# A fitted model's guesses for materials that may not exist

Task: estimate the ML-r2SCAN+rVV10 result for the (10-1) surface of HgIn4C3 (C2/m).
Answer: WF 4.03 eV

Q: What does ML-r²SCAN give for a trigonal K2Ca4SiAs2(0001) slab (P-3m1, no. 164)?
A: The ionization potential is 1.90 eV.

Q: What does ML-r²SCAN give for LaPt2Si3 (I4/mmm)?
A: The estimated VBM–CBM gap is 0.00 eV.

Q: What does ML-r²SCAN give for the (112) surface of Ag5Ga3 (P-4m2)?
A: The WF is 4.39 eV.

Task: estimate the ML-r2SCAN with HSE06's shift result for amorphous Al54Si46 oxynitride with 40% N (remark: a learned potential made the glass; this method failed a lab check).
Answer: estimated Tauc-plot optical bandgap 5.11 eV

Task: estimate the ML-r²SCAN result for a neutral O monovacancy in rhombohedral Ti9O2N8 (R-3m, no. 166) (oxygen chemical potential at its upper limit).
Answer: formation energy 4.60 eV

Task: estimate the ML-r²SCAN result for a pseudobrookite-type Sc2TiO5(110) slab.
Answer: ionization potential 6.52 eV

Task: estimate the ML-r²SCAN result for melt-quenched amorphous hafnium zirconium silicon oxide (Hf0.86Zr0.11Si0.03O2) (remark: a learned potential made the glass).
Answer: low-frequency dielectric constant 19.2